Machine-learning estimates for known or invented materials

[ML-r2SCAN meta-GGA] S2 Se2 Sn1 Sr2 (No. 15): r2SCAN high-frequency relative permittivity = 5.50
[ML-r2SCAN meta-GGA] In1 N1 S2 Zn2 (No. 36): r2SCAN high-frequency relative permittivity = 6.20
[ML-r2SCAN meta-GGA] Al4 Ca1 Cs1 Ga1 O13 Si2 (No. 51): clamped-ion dielectric permittivity ε(∞) = 2.60
[ML-r2SCAN meta-GGA] O5 Sc2 Zr1 (No. 63): clamped-ion dielectric permittivity ε(∞) = 3.93
[ML-r2SCAN meta-GGA] ZnSiN₂ (zinc silicon nitride) (No. 33): r2SCAN high-frequency relative permittivity = 4.75
[ML-HSE06 hybrid DFT] Rb5V3F14 (P-6m2): clamped-ion dielectric permittivity ε(∞) = 2.14
[ML-HSE06 hybrid DFT] H₃C₅NO (No. 119): clamped-ion dielectric permittivity ε(∞) = 2.98
[ML-r2SCAN meta-GGA] YRhGeO5 (Pbam): r2SCAN high-frequency relative permittivity = 5.36
[ML-r2SCAN meta-GGA] C₇H₆AgN₅ (No. 14): clamped-ion dielectric permittivity ε(∞) = 3.16
[ML-r2SCAN meta-GGA] Be4 Hg3 S6 Se5 Zn4 (No. 15): r2SCAN high-frequency relative permittivity = 6.56
[ML-r2SCAN+U and HSE06] Al1 Ga2 O6 V1 (No. 146): clamped-ion dielectric permittivity ε(∞) = 3.93
[ML-HSE06 hybrid DFT] As2 Cu2 Mg3 O10 (No. 23): clamped-ion dielectric permittivity ε(∞) = 3.06
[ML-r2SCAN meta-GGA] MgSrGaNbO6 (F-43m): r2SCAN high-frequency relative permittivity = 4.35
[ML-HSE06 hybrid DFT] As1 N3 Th3 (No. 148): clamped-ion dielectric permittivity ε(∞) = 8.4
[ML-HSE06 hybrid DFT] Ba1 Ca1 F12 Rh2 (No. 1): clamped-ion dielectric permittivity ε(∞) = 2.60
[ML-HSE06 hybrid DFT] Nb1 Nd2 O6 Rb1 (No. 14): clamped-ion dielectric permittivity ε(∞) = 3.79
[ML-HSE06 hybrid DFT] Hf1 Mo1 O5 (No. 14): clamped-ion dielectric permittivity ε(∞) = 3.84
[ML-r2SCAN meta-GGA] Bi2 Mg1 O4 (No. 12): r2SCAN high-frequency relative permittivity = 4.99
[ML-r2SCAN meta-GGA] Al1 K3 Se3 (No. 13): r2SCAN high-frequency relative permittivity = 3.55
[ML-r2SCAN and r2SCAN+rVV10] Al2 Mg1 Te6 Zn2 (No. 14): clamped-ion dielectric permittivity ε(∞) = 6.71
[ML-HSE06 hybrid DFT] Ac2 Ba6 Dy3 La3 O20 Ti1 (No. 2): clamped-ion dielectric permittivity ε(∞) = 3.96
[ML-HSE06 hybrid DFT] Au1 Cs1 O2 (No. 63): clamped-ion dielectric permittivity ε(∞) = 3.32
[ML-r2SCAN+U and HSE06] Co1 F6 Fe1 Zn1 (No. 163): clamped-ion dielectric permittivity ε(∞) = 2.38
[ML-r2SCAN and HSE06] Cd5 Cu1 O6 (No. 12): clamped-ion dielectric permittivity ε(∞) = 5.10